Mg$_{3}$GaIr$_{4}$Sr$_{2}$ [P$\bar{4}$m2, No. 115]
functional: ML-DFT (r2SCAN)
figure of merit ρλ along the optimal transport axis: 19 ×10⁻¹⁶ Ω m²

Ir$_{5}$Pt$_{4}$Co$_{2}$ [C2/m, No. 12]
functional: ML-DFT (r2SCAN)
figure of merit ρλ along the optimal transport axis: 8 ×10⁻¹⁶ Ω m²

Mg3HfPt2Sn3 [P-62m]
functional: ML-DFT (r2SCAN)
figure of merit ρλ along the optimal transport axis: 15 ×10⁻¹⁶ Ω m²

NdCo2AlC [Fmm2]
functional: ML-DFT (r2SCAN)
figure of merit ρλ along the optimal transport axis: 20 ×10⁻¹⁶ Ω m²

Zn$_{4}$AgCr$_{3}$ [Pmmm, No. 47]
functional: ML-DFT (r2SCAN)
figure of merit ρλ along the optimal transport axis: 17 ×10⁻¹⁶ Ω m²

Sn$_{2}$Hf$_{2}$U$_{2}$N [I4/mmm, No. 139]
functional: ML-DFT (r2SCAN)
figure of merit ρλ along the optimal transport axis: 27 ×10⁻¹⁶ Ω m²

CuRuSrP [P4/nmm, No. 129]
functional: ML-DFT (r2SCAN)
figure of merit ρλ along the optimal transport axis: 16 ×10⁻¹⁶ Ω m²

SnPdFr [Pnma, No. 62]
functional: ML-DFT (r2SCAN)
figure of merit ρλ along the optimal transport axis: 19 ×10⁻¹⁶ Ω m²

Zn$_{4}$IrRhSi$_{2}$ [P1, No. 1]
functional: ML-DFT (r2SCAN)
figure of merit ρλ along the optimal transport axis: 14 ×10⁻¹⁶ Ω m²

Fe2Cu [I4/mmm]
functional: ML-DFT (r2SCAN)
figure of merit ρλ along the optimal transport axis: 7 ×10⁻¹⁶ Ω m²

Ni5ZnAl6 [Pmm2]
functional: ML-DFT (r2SCAN)
figure of merit ρλ along the optimal transport axis: 10 ×10⁻¹⁶ Ω m²

Hf$_{15}$Ag$_{6}$BiSb$_{9}$Mo [Imm2, No. 44]
functional: ML-DFT (r2SCAN)
figure of merit ρλ along the optimal transport axis: 20 ×10⁻¹⁶ Ω m²

GaAlSe [P3m1, No. 156]
functional: ML-r²SCAN+rVV10
figure of merit ρλ along the optimal transport axis: 29 ×10⁻¹⁶ Ω m²

LaY5Au4 [P4/mmm]
functional: ML-DFT (r2SCAN)
figure of merit ρλ along the optimal transport axis: 12 ×10⁻¹⁶ Ω m²

Ta$_{4}$Sc$_{7}$Zr$_{4}$Hf$_{49}$ [Cmmm, No. 65]
functional: ML-DFT (r2SCAN)
figure of merit ρλ along the optimal transport axis: 14 ×10⁻¹⁶ Ω m²

Pt$_{3}$Cu$_{3}$Ga$_{3}$Zn$_{13}$ZrY$_{12}$ [C2/c, No. 15]
functional: ML-DFT (r2SCAN)
figure of merit ρλ along the optimal transport axis: 15 ×10⁻¹⁶ Ω m²

Zr2Ag2Al [P4mm]
functional: ML-DFT (r2SCAN)
figure of merit ρλ along the optimal transport axis: 15 ×10⁻¹⁶ Ω m²

Li$_{6}$SbRuPt$_{8}$ [P$\bar{3}$m1, No. 164]
functional: ML-DFT (r2SCAN)
figure of merit ρλ along the optimal transport axis: 13 ×10⁻¹⁶ Ω m²

Mg5YIn2 [Imm2]
functional: ML-DFT (r2SCAN)
figure of merit ρλ along the optimal transport axis: 15 ×10⁻¹⁶ Ω m²

MgFe [Pmma, No. 51]
functional: ML-DFT (r2SCAN)
figure of merit ρλ along the optimal transport axis: 14 ×10⁻¹⁶ Ω m²

Fe$_{4}$In$_{5}$Mn$_{2}$Tb$_{2}$Ca [P3m1, No. 156]
functional: ML-DFT (r2SCAN)
figure of merit ρλ along the optimal transport axis: 22 ×10⁻¹⁶ Ω m²

SrLaSn2P4Rh8 [P1]
functional: ML-DFT (r2SCAN)
figure of merit ρλ along the optimal transport axis: 22 ×10⁻¹⁶ Ω m²

Sc2Ba [Cmcm]
functional: ML-DFT (r2SCAN)
figure of merit ρλ along the optimal transport axis: 22 ×10⁻¹⁶ Ω m²

Sn$_{4}$CoGd$_{2}$ [Pnma, No. 62]
functional: ML-DFT (r2SCAN)
figure of merit ρλ along the optimal transport axis: 20 ×10⁻¹⁶ Ω m²

Ca2Rh3Ga9 [C2/c]
functional: ML-DFT (r2SCAN)
figure of merit ρλ along the optimal transport axis: 18 ×10⁻¹⁶ Ω m²

Sr$_{7}$CaTi$_{4}$Sb$_{16}$Pt$_{12}$ [P$\bar{4}$m2, No. 115]
functional: ML-DFT (r2SCAN)
figure of merit ρλ along the optimal transport axis: 28 ×10⁻¹⁶ Ω m²

Zr$_{2}$B [Cmcm, No. 63]
functional: ML-DFT (r2SCAN)
figure of merit ρλ along the optimal transport axis: 10 ×10⁻¹⁶ Ω m²

MgAl3Zn6Bi2P2Ir7 [P4/mmm]
functional: ML-DFT (r2SCAN)
figure of merit ρλ along the optimal transport axis: 17 ×10⁻¹⁶ Ω m²

InY$_{2}$Ge [P2$_{1}$/m, No. 11]
functional: ML-DFT (r2SCAN)
figure of merit ρλ along the optimal transport axis: 11 ×10⁻¹⁶ Ω m²

Sr$_{2}$B$_{5}$ [C2/c, No. 15]
functional: ML-DFT (r2SCAN)
figure of merit ρλ along the optimal transport axis: 27 ×10⁻¹⁶ Ω m²

Ga$_{3}$Zr$_{10}$As$_{3}$Se$_{2}$ [P$\bar{4}$2m, No. 111]
functional: ML-DFT (r2SCAN)
figure of merit ρλ along the optimal transport axis: 24 ×10⁻¹⁶ Ω m²

Sr$_{3}$ZnGaAgP$_{4}$Pd [Cm, No. 8]
functional: ML-DFT (r2SCAN)
figure of merit ρλ along the optimal transport axis: 176 ×10⁻¹⁶ Ω m²